Estimated by a model fitted to DFT

estimated HSE gives an arsenic–magnesium defect pair (AsY–MgY) in cubic Y2O3 [Ia-3, cubic] a binding energy (positive if they attract) (As_Y(-2) + Mg_Y(-1) → As_Y–Mg_Y(-3)) of -0.13 eV.
surrogate HSE predicts that a chlorine–manganese defect pair (Cl_i–Mn_i) in rock-salt MgO has a binding energy (positive if they attract) (Cl_i(-1) + Mn_i(-1) → Cl_i–Mn_i(-2)) of 0.29 eV.
ML-HSE predicts that Ga on Ge's site next to Sn on Si's site in zinc-blende SiGe [F-43m] (an ordered alloy) has a binding energy (positive if they attract) (between neutral defects) of 0.02 eV.
ML-estimated HSE gives a sulfur–vacancy defect pair (SO–VO) in bixbyite In2O3 a binding energy (positive if they attract) (Fermi level at the host's own trapped hole's level) of -2.74 eV.